## non-crystalline In-Ge-Te-Mg-O (cation ratio In:Ge:Te:Mg = 42:35:13:10)
ML-r²SCAN results
remark: a learned potential made the glass
DC dielectric constant: 12.7

## amorphous Ta47Mg31Zr22 oxide
ML-r²SCAN results
remark: a learned potential made the glass
DC dielectric constant: 18.0

## non-crystalline Si$_{34}$Ca$_{3.4}$O$_{45.1}$N$_{17.5}$
ML-r²SCAN results
remark: a learned potential made the glass
DC dielectric constant: 5.95

## non-crystalline In-Sn-Ga-Al-O (cation ratio In:Sn:Ga:Al = 45:26:17:12)
ML-r²SCAN results
remark: a learned potential made the glass
DC dielectric constant: 14.3

## non-crystalline Si$_{17.6}$Al$_{12.3}$Y$_{8.4}$O$_{52.4}$N$_{9.3}$
ML-r²SCAN results
remark: a learned potential made the glass
DC dielectric constant: 9.1

## non-crystalline Sc-Nb-Ta-O (cation ratio Sc:Nb:Ta = 59:35:6)
ML-r²SCAN results
remark: a learned potential made the glass
DC dielectric constant: 22.8

## non-crystalline Si$_{33.9}$Y$_{3.4}$O$_{42.7}$N$_{20.1}$
ML-r²SCAN results
remark: a learned potential made the glass
DC dielectric constant: 6.42

## non-crystalline Ta-Ga-Al-Zn-O (cation ratio Ta:Ga:Al:Zn = 31:29:24:16)
ML-r²SCAN results
remark: a learned potential made the glass
DC dielectric constant: 12.7

## non-crystalline S-Te-Ge-Sb (30 at.% Te, 16 at.% Ge and 6 at.% Sb, balance S)
ML-r²SCAN results
remark: a learned potential made the glass
DC dielectric constant: 13.6

## non-crystalline Sb-S-As-Ga (27 at.% S, 16 at.% As and 14 at.% Ga, balance Sb)
ML-r²SCAN results
remark: a learned potential made the glass
DC dielectric constant: 27.5

## non-crystalline O-N-Si (31 at.% N and 29 at.% Si, balance O, 2.359 g/cm3)
ML-r²SCAN results
remark: a learned potential made the glass
DC dielectric constant: 6.14

## amorphous Hf86P7Sr7 oxide
ML-r²SCAN results
remark: a learned potential made the glass
DC dielectric constant: 16.9

## amorphous Ge49Si8Se43
ML-r²SCAN results
remark: a learned potential made the glass
DC dielectric constant: 18.3

## non-crystalline Si$_{30.5}$Ba$_{5.4}$O$_{59.6}$N$_{4.5}$
ML-r²SCAN results
remark: a learned potential made the glass
DC dielectric constant: 6.06

## non-crystalline Se-Sb-Ge (24 at.% Sb and 15 at.% Ge, balance Se)
ML-r²SCAN results
remark: a learned potential made the glass
DC dielectric constant: 16.5

## amorphous Si67Sr22Al11 oxide
ML-r²SCAN results
remark: a learned potential made the glass
DC dielectric constant: 6.43

## non-crystalline Ca-Nb-O (cation ratio Ca:Nb = 66:34)
ML-r²SCAN results
remark: a learned potential made the glass
DC dielectric constant: 16.2

## amorphous Zr oxynitride with 42% N
ML-r²SCAN results
remark: a learned potential made the glass
DC dielectric constant: 29.1

## non-crystalline (Hf$_{0.96}$Si$_{0.04}$)O$_2$
ML-r²SCAN results
remark: a learned potential made the glass
DC dielectric constant: 18.5

## non-crystalline Ge$_{26.6}$Mg$_{14.3}$O$_{41.9}$N$_{17.1}$
ML-r²SCAN results
remark: a learned potential made the glass
DC dielectric constant: 10.1

## non-crystalline Zr$_{23.7}$Si$_{11.2}$O$_{56}$N$_{9.1}$
ML-r²SCAN results
remark: a learned potential made the glass
DC dielectric constant: 17.1

## amorphous Mo60Y26B14 at 2.854 g/cm³
ML-r²SCAN results
remark: a learned potential made the glass
DC dielectric constant: 16.8

## non-crystalline Hf-Zr-Ba-O (cation ratio Hf:Zr:Ba = 88:8:4)
ML-r²SCAN results
remark: a learned potential made the glass
DC dielectric constant: 19.0

## amorphous Hf66Ni34 oxide
ML-r²SCAN results
remark: a learned potential made the glass
DC dielectric constant: 18.3